According to ML-HSE06 + spin-orbit coupling, the In0.5Al0.5As0.875P0.125/In0.6875Al0.125Ga0.1875As heterojunction, coherently strained to (001)-oriented AlP (remark: this method failed a lab check) has a valence band offset of In0.5Al0.5As0.875P0.125 with respect to In0.6875Al0.125Ga0.1875As of -0.3 eV.

According to ML-DFT (r2SCAN), the (010) face of IrSnSe in P21/c (from the bulk band edges) has a VBM depth below vacuum of 5.1 eV.

According to ML-DFT (r2SCAN), CaCu2Zn4 in I4/mmm has a K0 of 91 GPa.

At the ML-B3LYP level, GeW18S35 in P3m1 (remark: without LO-TO splitting) shows a maximum zone-center phonon frequency (no LO-TO splitting) of 458 cm-1.